Surrogate-model predictions

Cu(110) [Fm-3m] grown on Nb3Al2C(110) [P4132]; ML-estimated r²SCAN+rVV10; work of separation 3.51 J/m²
SrNb4O6(001) [P4/mmm] grown on Ti3Al(0001) [P63/mmc]; ML-estimated r²SCAN+rVV10; work of separation 2.14 J/m²
NbRh3(100) [Pm-3m] grown on Dy(10-10) [P63/mmc]; ML-estimated r²SCAN+rVV10; work of separation 4.16 J/m²
Zr(0001) [P63/mmc] grown on Ru(10-10) [P63/mmc]; ML-estimated r²SCAN+rVV10; work of separation 5.7 J/m²
Co2FeSi(111) [Fm-3m] grown on Pt3Ge2(100) [Pnma]; ML-estimated r²SCAN+rVV10; work of separation 4.23 J/m²
Pt(100) [Fm-3m] grown on LaRh2(111) [Fd-3m]; ML-estimated r²SCAN+rVV10; work of separation 3.94 J/m²
Pt2Si3(0001) [P63/mmc] grown on ZrC(100) [Fm-3m]; ML-estimated r²SCAN+rVV10; work of separation 2.93 J/m²
ScGe(010) [Cmcm] grown on TaRu(110) [P4/mmm]; ML-estimated r²SCAN+rVV10; work of separation 3 J/m²
P4/mbm YB4(100) on R-3m KNdS2(0001); ML-estimated r²SCAN+rVV10 (remark: this method failed a lab check: work of separation); work of separation 1.11 J/m²
K2S(110) [Fm-3m] grown on ZrO2(001) [P42/nmc]; ML-estimated r²SCAN+rVV10; work of separation 0.64 J/m²
MgPd(100) [Pm-3m] grown on SrTiO3(100) [Pm-3m]; ML-estimated r²SCAN+rVV10 (remark: this method failed a lab check: work of separation); work of separation 1.46 J/m²
TiAl(001) [P4/mmm] grown on ZrPtGe(101) [Pnma]; ML-estimated r²SCAN+rVV10; work of separation 4.42 J/m²
PrPt2(100) [Fd-3m] grown on NbAu2(11-20) [P6/mmm]; ML-estimated r²SCAN+rVV10; work of separation 3.37 J/m²
Pm-3m ScRh3(110) on F-43m CuBr(100); ML-estimated r²SCAN+rVV10 (remark: this method failed a lab check: work of separation); work of separation 1.74 J/m²
PrCuS2(001) [P21/c] grown on HfS2(0001) [P-3m1]; ML-estimated r²SCAN+rVV10; work of separation 0.3 J/m²
AuZn(110) [Pm-3m] grown on YGe3(010) [Cmcm]; ML-estimated r²SCAN+rVV10; work of separation 2.38 J/m²
YP(100) [Fm-3m] grown on LaCuOS(001) [P4/nmm]; ML-estimated r²SCAN+rVV10 (remark: this method failed a lab check: work of separation); work of separation 1.9 J/m²
W(110) on NbSi2(0001) (C40 structure); ML-estimated r²SCAN+rVV10 (remark: this method has passed no lab check, and failed one on pairs that react); work of separation 4.94 J/m²
I4/mmm Ba3In2O6(001) on P63/mmc SrAgP(10-10); ML-estimated r²SCAN+rVV10; work of separation 0.84 J/m²
SrS(100) [Fm-3m] grown on Ga4GeO8(001) [C2/m]; ML-estimated r²SCAN+rVV10; work of separation 0.92 J/m²
PdAs2(111) [Pa-3] grown on Bi4Te3(10-14) [R-3m]; ML-estimated r²SCAN+rVV10 (remark: this method failed a lab check: work of separation); work of separation 1.31 J/m²
Cu(111) on Mo-ended Mo3Si(001) (A15 structure); ML-estimated r²SCAN+rVV10 (remark: this method has passed no lab check, and failed one on pairs that react); work of separation 3.07 J/m²
Ti(0001) [P63/mmc] grown on Cu2SnS3(010) [Cc]; ML-estimated r²SCAN+rVV10 (remark: this method failed a lab check: work of separation); work of separation 3.47 J/m²
K2Te(110) [Fm-3m] grown on CdSnP2(110) [I-42d]; ML-estimated r²SCAN+rVV10; work of separation 0.57 J/m²